Calculated results with some random noise added

| formula | symmetry | case | functional | result |
|---|---|---|---|---|
| 4H-SiC | P6$_3$mc | V$_{C}$-V$_{C}$ pair | approximate HSE06 | association energy (V$_{C}$[-] + V$_{C}$[0] -> (V$_{C}$–V$_{C}$)[-], positive if bound) 2.04 eV |
| InGaZnO4 | P2/m | Si on Ga's site next to interstitial O, an ordered alloy | approximate HSE06 | association energy (Si$_{Ga}$[+] + O$_{i}$[2-] -> (Si$_{Ga}$–O$_{i}$)[-], positive if bound) 1.55 eV |